Properties predicted by machine learning for known or invented materials.

[an ML model of a dielectric-dependent hybrid+SOC] LaScO3/CaHfxTi1−xO3 (x = 0.25) heterojunction, strained to Ba0.5Ca0.5Hf0.5Ti0.5O3 (001) (remark: this method failed a lab check): hole barrier from the first layer into the second = 0.04 eV